{"formula": "monoclinic cesium tetrabromothallate", "sg": "P21/c, #14", "xc": "ML-r²SCAN+rVV10 shifted to the HSE06 gap", "double refraction at long wavelengths": 0.035}
{"formula": "tetragonal RhMoTi2", "sg": "P4/mmm, #123", "xc": "ML-DFT (r2SCAN)", "maximum sphere-projected spin moment [μ_B]": 0.32}
{"formula": "cubic GaP(110) deposited on orthorhombic HfGeTe4(010)", "xc": "ML-r²SCAN+rVV10 with HSE06 band edges", "conduction band discontinuity ΔEc (positive if higher in GaP) [eV]": 0.92}
{"formula": "ZnCd7O8", "sg": "P3m1", "case": "at 300 K", "xc": "ML-DFT (r2SCAN)", "isochoric volumetric heat capacity [MJ/(m³ K)]": 2.25}
{"formula": "monoclinic N3H4AuS2B2", "sg": "C2/c, #15", "xc": "ML-r²SCAN+rVV10", "electron mass parallel to the c-axis [m_0]": 0.55}
{"formula": "SrAg2P2", "sg": "I4/mmm", "xc": "ML-DFT (r2SCAN)", "heat capacity per unit mass at constant volume and 298 K [J/g·K]": 0.323}
{"formula": "tetragonal VCoS2", "sg": "P-4m2, #115", "xc": "ML-r²SCAN+rVV10", "33 component of the elastic stiffness tensor in Voigt notation [GPa]": 31}
{"formula": "tetragonal Au2CrY", "sg": "I4/mmm, #139", "xc": "ML-DFT (r2SCAN)", "color coordinate L*": 77.4}